## MgSb (0 0 1) in Pbca
ML-r2SCAN results
ionization energy: 4.7 eV

## HgGaSbS (112̄0) in R3m
ML-r2SCAN results
ionization energy: 5.1 eV

## LiSiSe₂ (1 1 2̄) in P2/m
ML-r2SCAN results
ionization energy: 5.4 eV

## Cs₈AuTl₆In₅ (0001) in R3̄
ML-r2SCAN+rVV10 results
ionization energy: 2.3 eV

## Bi₄Ta₃IO₁₆ (0 1 1̄) in P1
ML-r2SCAN+rVV10 results
ionization energy: 6.4 eV

## KAuS₄ (0 0 1) in P2₁2₁2₁
ML-r2SCAN+rVV10 results
ionization energy: 4.8 eV

## TbWO₄F (1 0 2̄) in P2₁/c
ML-r2SCAN results
remark: 4f levels left out
ionization energy: 8.0 eV

## Y3FeO6 in Cmc21, (110) surface
ML-r2SCAN results
ionization energy: 4.8 eV

## Na₄Al₃CoP₈O₂₈ (0 1 0) in Fdd2
ML-r2SCAN results
ionization energy: 6.8 eV

## Ba₃As₂O₆ (0 1 1) in P1̄
ML-PBEsol results
ionization energy: 4.3 eV

## ZnRa₂O₃ (1 0 0) in Imm2
ML-r2SCAN results
ionization energy: 2.9 eV

## Dy₂Se₃ (0 1 0) in Fddd
ML-r2SCAN results
remark: 4f levels left out
ionization energy: 5.5 eV

## ordered Zn₀.₅Cd₀.₅Se (1 1 0) in Pmc2₁
ML-r2SCAN results
ionization energy: 6.0 eV

## HgOsCl₆ (1 1 2) in C2/c
ML-r2SCAN+rVV10 results
ionization energy: 6.7 eV

## ordered Si₀.₅Sn₀.₅O₂ (0 1 0) in Cmmm
ML-r2SCAN results
ionization energy: 7.6 eV

## SnSe2 in Ibam, (110) surface
ML-r2SCAN+rVV10 results
ionization energy: 6.3 eV

## Cs3TaP8 in I4/mcm, (112) surface
ML-r2SCAN results
ionization energy: 3.6 eV

## Tl₂ZrO₃ (0 1 0) in Cmcm
ML-r2SCAN results
ionization energy: 5.1 eV

## BiSb₇O₁₉ (0 1 0) in Pc
ML-r2SCAN+U results
ionization energy: 7.6 eV

## BeSnP2 in Pna21, (120) surface
ML-r2SCAN results
ionization energy: 5.3 eV

## Ba3TeO6 in I41/a, (001) surface
ML-r2SCAN+rVV10 results
ionization energy: 3.9 eV

## Na₂HgSBr₂ (3 1 0) in Cmc2₁
ML-r2SCAN+rVV10 results
ionization energy: 6.0 eV

## Ba3Po2Se in Cc, (110) surface
ML-r2SCAN results
ionization energy: 4.5 eV

## Lu(SeO₃)F (0 0 1) in P2₁/c
ML-r2SCAN results
ionization energy: 6.9 eV